Machine-learning estimates, not calculations

1. Ti$_{3}$AlC(111) [Pm-3m]/HoHg(111) [Pm-3m]: ML-estimated r²SCAN+rVV10 interfacial work of separation 2.93 J m-2
2. ZrSi$_{2}$(010) [Cmcm]/RbHoS$_{2}$(10-14) [R-3m]: ML-estimated r²SCAN+rVV10 (remark: this method failed a lab check: work of separation) interfacial work of separation 1.22 J m-2